Machine-learning estimates, not calculations

HfO2, +1 state of substitutional N on the O sublattice diffusing with a O vacancy, polar orthorhombic by ML-r2SCAN -> hopping barrier for long-range diffusion 1.32 eV
wurtzite GaN, Y on Ga's site next to interstitial Ni by ML-predicted HSE06 (remark: shallow levels aren't counted) -> transition level for +2/+1 relative to the VBM 0.85 eV